Surrogate-model predictions for real and hypothetical materials (not simulated directly)

Compound, Space group, Case, Theory, Remark, Transition level above valence band (0/-1) [eV]
ZrO2, Pca21, Nb on Zr's site, ML-r²SCAN with HSE06 band edges, further charges may be stable, 4.25
SrZn₂O₃, Immm, Li_Sr defect, ML-r²SCAN with HSE06 band edges, further charges may be stable, 0.25
Li₃TlF₆, P31c, S_F defect, ML-hybrid DFT (HSE06), further charges may be stable, 3.91
KTl₄Cl₅, Immm, Clᵢ defect, ML-hybrid DFT (HSE06), further charges may be stable, 0.76
AgSi₃P₂, P1, V_Ag defect, ML-hybrid DFT (HSE06), further charges may be stable, 0.01
olivine Mg₂GeO₄, -, N_O defect, ML-hybrid DFT (HSE06), further charges may be stable, 2.65
ScNb₃O₆, R-3c, Mg_Sc defect, ML-hybrid DFT (HSE06), further charges may be stable, 0.15
CaAl₄S₇, Pmn2₁, Co_Ca defect, ML-r²SCAN with HSE06 band edges, further charges may be stable, 3.01